Estimates from a network trained on simulations for materials that may not exist (not simulated directly):

With ML-r2SCAN+rVV10, we obtain for the (001) facet of SrBiSe₃ (strontium bismuth selenide) (space group P2₁2₁2₁, no. 19) an ionization energy of 5.20 eV.

Calculations on Fe3SnGe2 (space group P4/n) with ML-DFT-PBEsol yield a phonon-limited resistivity at 300 K of 70 μΩ cm.

Calculations on the (11-20) facet of TaO (tantalum oxide) (space group P-6m2, no. 187) with ML-DFT-PBEsol yield a surface energy of 1.36 J/m2.

With ML-DFT-r2SCAN, we obtain for amorphous Mo44Al17Y26Zr13 (remark: a learned potential made the glass) a density of 6.49 g/cm³.

Calculations on a Hf₅Si₃/Si(110) stack, with Sb segregated at the interface with ML-DFT-r2SCAN yield an interface energy of 1.04 J/m².

With ML-r2SCAN+rVV10, we obtain for the (010) facet of Y-Ni-Au compound YNiAu (space group C2/m, no. 12) a surface energy of 1.57 J/m2.

Calculations on ErAgPb (space group P-62m) with ML-DFT-r2SCAN (remark: 4f levels left out) yield an estimated band gap of 0.00 eV.

Calculations on CaAg₂MgF₆ (calcium silver magnesium fluoride) (space group P2₁/c, no. 14) with ML-DFT-HSE06 yield an electronic permittivity of 2.42.

Calculations on the tetragonal HgCdTe₂(001) [zincblende (100)]/cubic ZnGa₂O₄(110) interface, fit 2 with ML-r2SCAN+rVV10 with HSE06 band edges yield a valence offset (film less substrate) of 3.13 eV.

With ML-r2SCAN+rVV10 with HSE06 band edges, we obtain for the monoclinic Ni₃Sn₄(100)/rhombohedral Bi₂Te₃(0001) interface (remark: this method failed a lab check) an electron barrier of -0.60 eV.

With ML-DFT-r2SCAN, we obtain for RaHfN₂ (radium hafnium nitride) (space group R-3m, no. 166) a phonon-limited resistivity at 300 K of 66 μΩ cm.

Calculations on cubic PtAl(100)/orthorhombic Sr₂Ge(001) with ML-r2SCAN+rVV10 (remark: this method failed a lab check) yield a work of separation of 1.69 J/m².

With ML-r2SCAN+rVV10, we obtain for the (112) facet of Ac-Y-Hg compound AcYHg₂ (space group Cmcm, no. 63) a work function of 3.31 eV.

With ML-DFT-r2SCAN, we obtain for RuCo3Be16Al4 (space group P3m1) a phonon-limited resistivity at 300 K of 21.3 μΩ cm.

Calculations on VPt2 on BP(110) with ML-DFT-r2SCAN yield an interface energy of 1.56 J/m².

Calculations on GdMnB4 (space group Pbam) with ML-DFT-r2SCAN yield a phonon-limited resistivity at 300 K of 38.6 μΩ cm.

Calculations on TiSiP₄PdPb₂O₁₇ (space group P-1, no. 2) with ML-r2SCAN+U yield a shear modulus of 34.6 GPa.

Calculations on the (100) facet of Sc₆GeS₃ (space group P2₁/m, no. 11) with ML-DFT-r2SCAN yield a surface energy of 1.03 J/m2.

Calculations on a V₂H/InP(110) stack with ML-r2SCAN with HSE06 band edges (remark: this method failed a lab check) yield an electron barrier of 0.31 eV.

With ML-DFT-r2SCAN, we obtain for a dilute Sn impurity in hcp Mo a heat of solution from its element of 0.54 eV.

With ML-DFT-r2SCAN, we obtain for Au4Ir2InAs (space group P-6m2) a plasma frequency of 5.00 eV.

Calculations on the Nb-Pt-Sn compound NbPt₉Sn₂ (space group P4/mmm, no. 123) with ML-DFT-r2SCAN yield a bulk modulus of 231 GPa.

With ML-r2SCAN+U, we obtain for Mo/Ca site exchange in CaFeSb₃Mo₂O₁₀ (space group I4₁/a, no. 88) (charge: 0) an energy to exchange two nearby atoms of 1.46 eV.

Calculations on BaTa₇O₉ (barium tantalum oxide) (space group P2₁/m, no. 11) with ML-DFT-r2SCAN yield a phonon-limited resistivity at 300 K of 59 μΩ cm.

With ML-DFT-r2SCAN, we obtain for ordered Ta₃Al₁.₂In₀.₈C (space group P-4m2, no. 115) a mean linear thermal expansion at 300 K of 6.6 ppm/K.

Calculations on 90.1ZrO₂·9.9Al₂O₃ glass with ML-r2SCAN+rVV10 (remark: a learned potential made the glass) yield a density of 5.19 g/cm³.

Calculations on amorphous Si83Ca9Ge8 oxynitride with 17% N with ML-DFT-r2SCAN (remark: a learned potential made the glass) yield a static dielectric constant of 5.58.

With ML-r2SCAN+U+rVV10, we obtain for the (110) facet of HgBi₂O₄ (mercury bismuth oxide) (space group P4₂/mbc, no. 135) an ionization energy of 5.64 eV.

Calculations on Cu3Be2B3Se8 (space group P-4) with ML-DFT-HSE06 yield an estimated band gap of 2.69 eV.

With ML-r2SCAN+rVV10 with HSE06 band edges, we obtain for the Mo(110)/rutile-structured ZnF₂(110) interface an electron barrier of 1.56 eV.

With ML-DFT-r2SCAN, we obtain for the (0001) facet of Rh-Mg compound Rh₂Mg₃ (space group R-3m, no. 166) an adsorption energy of OH by r2SCAN of -1.64 eV.

Calculations on the cubic Sc₃InN(100)/rhombohedral NdAlO₃(0001) interface with ML-r2SCAN+rVV10 with HSE06 band edges (remark: this method failed a lab check; 4f levels left out) yield an electron barrier of 1.02 eV.